According to ML-r²SCAN+rVV10, Y2Pb5Se2S6 [#164] has an estimated VBM–CBM gap of 1.3 eV. At the ML-r2SCAN level, a-ZrO2 covered by Ni3Sc (remark: a learned potential made the glass; this method failed a lab check) shows an effective gate work function φm,eff of 3.9 eV. At the ML-HSE06 level, an Ir-for-Th substitution (Ir_Th) in thorium oxyselenide [#129] (remark: further charges may be stable) shows an acceptor level (-1/0) above Ev of 0.3 eV. At the ML-r2SCAN level, a-Al2O3 covered by crystalline TaCrN2 (remark: a learned potential made the glass) shows an unrelaxed W_sep of 1.5 J/m².